A fitted model's guesses for known or invented materials (not first-principles results)

ML-r2SCAN+rVV10 run on YMg (100)/cadmium diphosphide (100) (remark: this method failed a lab check) finished: work of separation = 2.25 J/m²